Predictions of a model fitted to DFT.

ML-r2SCAN+rVV10 run on R3m MoS2(0001) on I4/mcm CuAl2(211) (remark: this method failed a lab check) finished: ideal work of separation (W_sep) = 0.65 J m-2
ML-r2SCAN+rVV10 run on film of CuZn(110) on SnO2-terminated BaSnO3(001) (remark: this method failed a lab check) finished: separation work = 1.49 J m-2
ML-r2SCAN with HSE06 band edges run on Pd3Sn/InAlAs2(110) Schottky contact (remark: this method failed a lab check) finished: electron Schottky barrier = 0.58 eV
ML-r2SCAN run on Co2Fe4O9 (C2/m) finished: bulk modulus B0 = 193 GPa